ML estimates for real and hypothetical materials (not calculations).

[ML-r2SCAN+rVV10] W2VNbS8 (Pmm2, No. 25): predicted VBM–CBM gap = 0.00 eV
[ML-PBEsol] Cu4CaB4SeS2 (P-3m1, No. 164): predicted VBM–CBM gap = 0.00 eV
[ML-r2SCAN] V3Ti3ScMgN8 (R-3m, No. 166): predicted VBM–CBM gap = 0.00 eV
[ML-r2SCAN] Sb2ZnPd (Fm-3m): predicted VBM–CBM gap = 0.00 eV
[ML-r2SCAN+rVV10] Co4NiSc2Ge2 (I4/mmm, No. 139): predicted VBM–CBM gap = 0.00 eV
[ML-r2SCAN] Pd21Ni9ZnAl32Ti (P4/mmm, No. 123): predicted VBM–CBM gap = 0.00 eV
[ML-r2SCAN+U] PuLiO3 (Pnma, No. 62): predicted VBM–CBM gap = 0.98 eV
[ML-r2SCAN] BiVRb3C3N3O7 (Ima2, No. 46): predicted VBM–CBM gap = 2.48 eV
[ML-r2SCAN+rVV10] Ag9V3Al8Se12S6 (Cmm2, No. 35): predicted VBM–CBM gap = 0.54 eV
[ML-r2SCAN] InPdLa (P-62m, No. 189): predicted VBM–CBM gap = 0.00 eV
[ML-r2SCAN+rVV10] SnRb2PoSeS (P2, No. 3): predicted VBM–CBM gap = 1.48 eV
[ML-r2SCAN+U] Rb2TiO4 (I4/mmm): predicted VBM–CBM gap = 1.73 eV